ML-r2SCAN+rVV10 with HSE06 band edges predicts that a Zr3Si(100) contact to tetragonal BaTiO3(100) (remark: this method failed a lab check) has an n-type SBH of 0.11 eV.

ML-r2SCAN+rVV10 with HSE06 band edges gives a Fe2B(101) contact to cubic ZnS(110) (remark: this method failed a lab check) an n-type SBH of 1.38 eV.

ML-r2SCAN+rVV10 with HSE06 band edges predicts that an Au(111) contact to TaRuAs(110) (F-43m) (remark: this method failed a lab check) has an n-type SBH of 0.75 eV.

ML-r2SCAN+rVV10 with HSE06 band edges gives a Hf3Si2(110) contact to LuPO4(100) (remark: this method failed a lab check) an n-type SBH of 2.83 eV.

ML-r2SCAN+rVV10 with HSE06 band edges gives P4/nmm HfSiS(001) on Fd-3m ZnAl2O4(100) (remark: this method failed a lab check) an n-type SBH of 1.56 eV.

ML-r2SCAN+rVV10 with HSE06 band edges predicts that a HfSi(110) contact to ThO2(111) (remark: this method failed a lab check) has an n-type SBH of 1.91 eV.

ML-r2SCAN+rVV10 with HSE06 band edges gives a Hf(10-10) contact to Ca3BiN(110) (remark: this method failed a lab check) an n-type SBH of 0.34 eV.

ML-r2SCAN+rVV10 with HSE06 band edges predicts that R32 Ni3Se2(10-11) on Cmc21 K2Se3(010) (remark: this method failed a lab check) has an n-type SBH of 0.49 eV.

ML-r2SCAN+rVV10 with HSE06 band edges gives Fm-3m Pb(111) on Pnna GeAsSe(001), fit 2 (remark: this method failed a lab check) an n-type SBH of 0.56 eV.

ML-r2SCAN+rVV10 with HSE06 band edges gives a RuO2(101) contact to InAs(110) (remark: this method failed a lab check) an n-type SBH of -0.24 eV.

ML-r2SCAN+rVV10 with HSE06 band edges predicts that a cubic NbN(100) contact to CuAlTe2(110) (remark: this method failed a lab check) has an n-type SBH of 1.39 eV.

ML-r2SCAN+rVV10 with HSE06 band edges predicts that a Ni2In3(01-11) contact to CaF2(110), coincidence cell 2 (remark: this method failed a lab check) has an n-type SBH of 3.54 eV.

ML-r2SCAN+rVV10 with HSE06 band edges gives Pm-3n Mo3Ga(100) on P63/mmc MoTe2(0001) (remark: this method failed a lab check) an n-type SBH of 0.41 eV.

ML-r2SCAN+rVV10 with HSE06 band edges predicts that a Pd4Se(100) contact to ZrO2(110) (P4_2/mnm) (remark: this method failed a lab check) has an n-type SBH of 1.86 eV.

ML-r2SCAN+rVV10 with HSE06 band edges gives a Cu6Sn5(001) contact to BAs(110) (remark: this method failed a lab check) an n-type SBH of 1.48 eV.

ML-r2SCAN+rVV10 with HSE06 band edges gives a ZrN(100) contact to LaCuOSe(100) (remark: this method failed a lab check) an n-type SBH of 0.64 eV.